These calculated values have been blurred a little, so none is exact

Compound	Space group	System	Method	Remark	Result
La2O3	No. 164	migration of the Ta interstitial, hexagonal, q = +2, unpaired electrons: 3	approximate r²SCAN	-	migration barrier (within the (0 0 1) plane) 2.55 eV
LaAlO3	No. 167	migration of the Ca interstitial, rhombohedral, q = +2	approximate r²SCAN	-	migration barrier (along [1 2 -1]) 1.27 eV
GaAs	-	migration of the Br interstitial, q = +1	approximate HSE06	-	migration barrier (in all three dimensions) 0.75 eV
SiC	No. 186	migration of the Al interstitial, 4H, q = +3	approximate HSE06	-	migration barrier (within the (0 0 1) plane) 2.36 eV
SnO	No. 129	diffusion of the Cl_O-Vac_O complex, tetragonal, q = +1	approximate HSE06	-	migration barrier (within the (0 0 1) plane) 1.74 eV
Y3Al5O12	No. 230	migration of the Ga interstitial, garnet, q = +1	approximate HSE06	-	migration barrier (in all three dimensions) 0.32 eV
HfO2	Pca21	C migration by the vacancy mechanism, polar orthorhombic, on O's site, paired with a vacancy of O, charge 0	approximate HSE06	-	migration barrier (along [0 0 1]) 1.93 eV
Sc2O3	No. 206	migration of the Co interstitial, bixbyite, q = +3	approximate r²SCAN	r2SCAN's barrier changed by -0.30 eV from the smaller supercell to the larger, so it may not be converged in the cell's size; At the highest saddle the closed shell isn't the lowest electronic state; If the spin changes on the way, to 2 unpaired electrons, the barrier in r2SCAN in the smaller cell could be as low as 2.16 eV; If the spin changes on the way, to 4 unpaired electrons, the barrier in r2SCAN could be as low as 2.07 eV; If the spin changes on the way, to 4 unpaired electrons, the barrier in HSE06 could be as low as 1.94 eV	migration barrier (in all three dimensions) 2.82 eV